# Neural-network predictions for materials that may not exist

Calculations on TaP$_4$S$_4$O$_5$ (C2, #5) with ML-r2SCAN+rVV10 shifted to the HSE06 gap yield a direct absorption at 589 nm of 1.7 per μm. Calculations on Pd$_5$Ca$_{13}$O$_{30}$ (Cm, #8) with ML-r2SCAN+U shifted to the HSE06 gap yield a direct absorption at 589 nm of 7.4 per μm.